## Y4Sc4TeMoS4 [C2/m], (131) surface
ML-rev-vdW-DF2 results
vacuum work function: 3.2 eV

## ZnO2 [Pnma], (010)-oriented surface, from the bulk band edges
ML-DFT-HSE06 results
ionisation energy: 6.6 eV